a-Y$_{0.68}$Sr$_{0.32}$O$_{1.185}$N$_{0.103}$ by ML-r2SCAN+rVV10 (remark: a learned potential made the glass) -> volumetric mass density 4.8 g/cc
a-(Nb$_2$O$_5$)$_{0.61}$(Bi$_2$O$_3$)$_{0.27}$(La$_2$O$_3$)$_{0.12}$ by ML-r2SCAN+rVV10 (remark: a learned potential made the glass) -> volumetric mass density 5.8 g/cc